Approximate values from a learned model for materials that may not exist (not calculations).

## Ru2Co4Hf3Ca3 (space group No. 62)
ML-DFT (r2SCAN) results
D_calc: 7.82 g/cm³

## Ti2ZnIn2Ga5Co3 (space group P4/nmm)
ML-DFT (r2SCAN) results
mean-field estimate of the ordering temperature: 212 K

## HoTlS2 (space group No. 166), at a temperature of 300 K
ML-r2SCAN+rVV10 results
phonon thermal diffusivity: 1.38 mm²/s

## HfCo4Y (space group No. 191)
ML-DFT (r2SCAN) results
average phonon frequency: 166 cm⁻¹

## Rh2LaC2 (space group No. 129)
ML-DFT (r2SCAN) results
ε″ (interband, 1.25 eV): 22.2

## C14H10N4O6Sn (space group No. 2)
ML-r2SCAN+rVV10 results
C66: 8.4 GPa

## Ba2SnTe3 (space group P-3m1)
ML-hybrid DFT (HSE06) results
estimated E_g^dir (with SOC): 1.85 eV

## Y12Al35Ga6Ir10W6 (space group Pnnm)
ML-DFT (r2SCAN) results
width of the photon-energy range with hyperbolic dispersion: 0.000 eV